Within ML-r²SCAN, Sn2GaMgLi2Ge2 (No. 62) is found to have a modulus of rigidity (G) of 28.2 GPa. N on S's site in IrSiS (P21/c) (in the growth that favours it most) was studied in ML-r²SCAN with HSE06 band edges (remark: further charges may be stable), where its defect formation enthalpy with the Fermi energy at midgap equals 3.40 eV.